Estimates, from a fitted model

Al0.09In0.91P    ML-estimated band gap energy    1.45 eV
ZnV2H8Ge3O6    ML-estimated atomic volume    10.92 Å³ per atom
DyTl2P2S7    ML-estimated band gap energy    2.14 eV
LaTb4    ML-estimated thermal expansion coefficient    9.6 10⁻⁶/K
CuGaS1.9Se0.1    ML-estimated band gap energy    2.18 eV
As3Pd8    ML-estimated shear modulus μ    26.3 GPa
PrGa4Fe    ML-estimated electrical resistivity    74 μΩ cm
HoSbIr    ML-estimated thermal conductivity    9.7 W/(m K)
I-42d TlInO2    ML-estimated band gap energy    3.48 eV
NaYTa4O12 (space group #14)    ML-estimated highest phonon frequency    111 meV
Cs2Rb0.05Na0.95YbCl6    ML-estimated band gap energy    3.72 eV
CsCoS2    ML-estimated bulk modulus    31 GPa
Sr3S3ClO8    ML-estimated band gap energy    5.37 eV
SrV2Sb2O11    ML-estimated dielectric constant    11.2
KGdSe2    ML-estimated optical dielectric constant    4.94
Ca3Rb2O4    ML-estimated band gap energy    4.20 eV